Estimated by a model fitted to DFT

| crystal | symmetry | system | functional | result |
|---|---|---|---|---|
| cuprite (dicopper oxide) | - | Ti_Cu–H_i | surrogate HSE06 hybrid DFT | binding energy Eb (isolated defects minus complex) for p-type limit, EF = Ev -0.44 eV |
| germanium | - | Sb_Ge–Li_i | ML-predicted HSE06 hybrid DFT | binding energy Eb (isolated defects minus complex) for (Sb_Ge–Li_i)[+2] from Sb_Ge[+1] + Li_i[+1] -0.3 eV |
| gallium monophosphide | - | W_Ga–P_i | ML-estimated HSE06 hybrid DFT | binding energy Eb (isolated defects minus complex) for p-type limit, EF = Ev -0.14 eV |
| 2H-WS2 | P63/mmc | O on S's site next to Sn on W's site | estimated HSE06 hybrid DFT | binding energy Eb (isolated defects minus complex) for (O_S–Sn_W)[−1] from O_S[0] + Sn_W[−1] 0.28 eV |
| hafnium zirconate | Pc | W_Hf–Zn_Hf, an ordered alloy | estimated HSE06 hybrid DFT | binding energy Eb (isolated defects minus complex) for (W_Hf–Zn_Hf)[+1] from W_Hf[+2] + Zn_Hf[−1] 0.72 eV |
| θ-aluminium oxide | C2/m | Lu_Al–Ni_i | ML-estimated HSE06 hybrid DFT | binding energy Eb (isolated defects minus complex) for (Lu_Al–Ni_i)[+2] from Lu_Al[0] + Ni_i[+2] 0.18 eV |
| cassiterite (tin(IV) oxide) | - | C_O–v_O | ML-estimated HSE06 hybrid DFT | binding energy Eb (isolated defects minus complex) for (C_O–v_O)[+4] from C_O[+2] + v_O[+2] -0.42 eV |
| elemental silicon | - | Ag_Si–Cl_i | ML-HSE06 hybrid DFT | binding energy Eb (isolated defects minus complex) for (Ag_Si–Cl_i)[+1] from Ag_Si[0] + Cl_i[+1] 0.87 eV |
| beta-trisilicon tetranitride | P6_3/m | Na_Si–C_i | surrogate HSE06 hybrid DFT | binding energy Eb (isolated defects minus complex) for (Na_Si–C_i)[−4] from Na_Si[−3] + C_i[−1] -0.78 eV |
| 4H-carborundum | P6_3mc | Sc_Si–N_i | ML-estimated HSE06 hybrid DFT | binding energy Eb (isolated defects minus complex) for (Sc_Si–N_i)[+1] from Sc_Si[0] + N_i[+1] 1.35 eV |
| ZrSiO4 | I41/amd | Cl on O's site next to a vacancy of Si | ML-predicted HSE06 hybrid DFT | binding energy Eb (isolated defects minus complex) for neutral defects 7.01 eV |
| aluminium nitride | - | Si_Al–Sn_Al | ML-HSE06 hybrid DFT | binding energy Eb (isolated defects minus complex) for p-type limit, EF = Ev -0.5 eV |
| h-boron nitride | - | N_B–Si_B | estimated HSE06 hybrid DFT | binding energy Eb (isolated defects minus complex) for (N_B–Si_B)[0] from N_B[0] + Si_B[0] 1.08 eV |
| ferroelectric orthorhombic hafnium dioxide | - | C_O–Fe_Hf | ML-HSE06 hybrid DFT | binding energy Eb (isolated defects minus complex) for neutral defects 3.64 eV |
| CuAu-I ordered InGaAs2 | P-4m2 | Ta_Ga–Zn_Ga, an ordered alloy | ML-predicted HSE06 hybrid DFT | binding energy Eb (isolated defects minus complex) for neutral defects 0.94 eV |
| diamond (carbon) | - | Si_C–Cu_i | ML-HSE06 hybrid DFT | binding energy Eb (isolated defects minus complex) for (Si_C–Cu_i)[−1] from Si_C[0] + Cu_i[−1] 0.58 eV |
| gallium mononitride | - | Hf_Ga–I_N | ML-predicted HSE06 hybrid DFT | binding energy Eb (isolated defects minus complex) for (Hf_Ga–I_N)[+3] from Hf_Ga[+1] + I_N[+2] -1 eV |
| anatase TiO2 | I41/amd | F on O's site next to Zn on Ti's site | estimated HSE06 hybrid DFT | binding energy Eb (isolated defects minus complex) for neutral defects 2.84 eV |
| 2H-tungsten(IV) selenide | - | Al_W–H_i | ML-estimated HSE06 hybrid DFT | binding energy Eb (isolated defects minus complex) for (Al_W–H_i)[0] from Al_W[−1] + H_i[+1] 0.72 eV |
| zinc monoxide | - | Cu_i–Ni_i | ML-estimated HSE06 hybrid DFT | binding energy Eb (isolated defects minus complex) for (Cu_i–Ni_i)[+2] from Cu_i[+1] + Ni_i[+1] -0.29 eV |
| monoclinic ZrO2 | P21/c | Cu on Zr's site next to Ga on O's site | estimated HSE06 hybrid DFT | binding energy Eb (isolated defects minus complex) for (Cu_Zr–Ga_O)[+3] from Cu_Zr[−2] + Ga_O[+5] 3.8 eV |
| hexagonal lanthanum(III) oxide | P-3m1 | Si_La–Te_O | estimated HSE06 hybrid DFT | binding energy Eb (isolated defects minus complex) for (Si_La–Te_O)[−1] from Si_La[−1] + Te_O[0] 1.39 eV |
| rutile germanium oxide | - | Ag_Ge–Ni_Ge | ML-HSE06 hybrid DFT | binding energy Eb (isolated defects minus complex) for neutral defects 0.87 eV |
| zinc-blende SiGe | F-43m | Ga on Ge's site next to Sn on Ge's site, an ordered alloy | estimated HSE06 hybrid DFT | binding energy Eb (isolated defects minus complex) for n-type limit, EF = Ec 0 eV |
| sinoite (disilicon dinitride oxide) | - | v_N–v_N | estimated HSE06 hybrid DFT | binding energy Eb (isolated defects minus complex) for (v_N–v_N)[+2] from v_N[+1] + v_N[+1] -0.33 eV |
| hafnium(IV) silicate | I4_1/amd | Mo_Si–Cu_i | ML-estimated HSE06 hybrid DFT | binding energy Eb (isolated defects minus complex) for p-type limit, EF = Ev -1.73 eV |
| rhombohedral perovskite lanthanum aluminum oxide | - | Al_La–Cd_Al | estimated HSE06 hybrid DFT | binding energy Eb (isolated defects minus complex) for neutral defects 0.64 eV |
| low quartz (silicon(IV) oxide) | - | C_Si–Nb_Si | ML-predicted HSE06 hybrid DFT | binding energy Eb (isolated defects minus complex) for (C_Si–Nb_Si)[−2] from C_Si[0] + Nb_Si[−1] + e⁻ 1.61 eV |
| tetragonal strontium titanium oxide | - | Ga_Ti–C_i | ML-HSE06 hybrid DFT | binding energy Eb (isolated defects minus complex) for neutral defects 2.84 eV |
| zinc-blende CdTe | F-43m | In on Cd's site next to Sc on Cd's site | estimated HSE06 hybrid DFT | binding energy Eb (isolated defects minus complex) for neutral defects -0.22 eV |
| zinc monoselenide | - | C_Se–Sn_Zn | ML-estimated HSE06 hybrid DFT | binding energy Eb (isolated defects minus complex) for neutral defects 3.9 eV |
| bixbyite indium sesquioxide | - | F_i–Li_i | estimated HSE06 hybrid DFT | binding energy Eb (isolated defects minus complex) for neutral defects 2.32 eV |